Compound; Symmetry; Functional; Vacuum work function [eV]
Ti₅ScN₄(111) slab; No. 2; ML-GGA-PBEsol; 3.30
Ra₃Zr₅S(0001) slab; No. 193; ML-r²SCAN; 2.55
InPtLa(101) slab; No. 62; ML-r²SCAN; 2.90
HfSe₂(111) slab; No. 140; ML-r²SCAN; 5.22